Estimated by a model fitted to DFT

- aluminum(111) bonded to Al-ended Nb₂AlC(0001): surrogate r²SCAN+rVV10 (remark: this method has passed no lab check, and failed one on pairs that react) work of separation (WoS) 2.38 J/m2
- cubic cesium auride (110) covered by trigonal Mg₃Nb₆O₁₁(112̄0): surrogate r²SCAN+rVV10 work of interfacial separation 1 J/m2
- orthorhombic germanium selenide (100) covered by β-WP₂(021): surrogate r²SCAN+rVV10 (remark: this method failed a lab check: work of separation) work of interfacial separation 0.52 J/m2
- trigonal germanium dioxide (101̄1) covered by cubic Ir₃Ge₇(110): surrogate r²SCAN+rVV10 (remark: this method failed a lab check: work of separation) work of interfacial separation 1.62 J/m2